ML estimates for materials that may not exist (not first-principles results):

TlGeSe3 [P1, #1], H_i, optimal growth conditions for forming the defect by ML-r2SCAN with HSE06 band edges (remark: further charges may be stable) → charge-state +1 formation energy (EF at the VB maximum) 0.25 eV
Ga2Pd3Nb [P4/mmm, #123] by ML-r²SCAN → lowest plasmon energy ħω_pl 14.8 eV